Rough figures, taken from calculations and perturbed at random.

With approximate DFT-r2SCAN, the vacancy formation energy (Evf) for V_Cu-mediated Nb_Cu diffusion in fcc Cu is 1.03 eV.
The vacancy formation energy (Evf) that approximate DFT-r2SCAN assigns to Ti migration by the vacancy mechanism in Au (Fm-3m, fcc, on Au's site, paired with a vacancy of Au) is about 0.2 eV.
The approximate DFT-r2SCAN number for the vacancy formation energy (Evf) of Cu migration by the vacancy mechanism in Ru (P63/mmc, hcp, on Ru's site, paired with a vacancy of Ru) is about 3.0 eV.
In the case of V_Pt-mediated Mo_Pt diffusion in fcc Pt, the vacancy formation energy (Evf) from approximate DFT-r2SCAN is 0.26 eV.
The approximate DFT-r2SCAN value of the vacancy formation energy (Evf) for V_Nb-mediated Ge_Nb diffusion in bcc Nb is about 3.0 eV.
With the approximate DFT-r2SCAN functional, the vacancy formation energy (Evf) for V_Rh-mediated Ge_Rh diffusion in fcc Rh works out to 1.35 eV.
Modelling V_Au-mediated Zn_Au diffusion in fcc Au with approximate DFT-r2SCAN, one finds that the vacancy formation energy (Evf) is 0.49 eV.
Entry for V_Ir-mediated Cu_Ir diffusion in fcc Ir: approximate DFT-r2SCAN vacancy formation energy (Evf) = about 1.10 eV.
Note that the approximate DFT-r2SCAN vacancy formation energy (Evf) for V_Cu-mediated Pd_Cu diffusion in fcc Cu is about 1.17 eV.
As for V_Mo-mediated Si_Mo diffusion in bcc Mo, the vacancy formation energy (Evf) with approximate DFT-r2SCAN comes out at 3.2 eV.
The table lists the approximate DFT-r2SCAN vacancy formation energy (Evf) for Mg migration by the vacancy mechanism in Nb (Im-3m, bcc, on Nb's site, paired with a vacancy of Nb) as 2.95 eV.
The vacancy formation energy (Evf) that approximate DFT-r2SCAN assigns to Ta migration by the vacancy mechanism in W (Im-3m, bcc, on W's site, paired with a vacancy of W) is 3.79 eV.
